crystal, theory, specific interfacial energy [J m-2]
Gd/InP (110), ML-DFT (r2SCAN), -3.69